ML-r²SCAN+rVV10 predicts that Hf18Te47S35 glass (remark: a learned potential made the glass) has a formation energy of -0.51 eV/atom. ML-r²SCAN+rVV10 gives (SnO2)0.439(In2O3)0.195(ZnO)0.341(Ga2O3)0.024 glass (remark: a learned potential made the glass) a formation energy of -1.73 eV/atom.